Predictions of a model fitted to DFT for possibly hypothetical materials (not simulated directly):

At the ML-r²SCAN+rVV10 level, Cu(111) on LiCl(110) (rock salt structure) (remark: this method failed a lab check) shows an ideal work of separation of 0.54 J/m^2.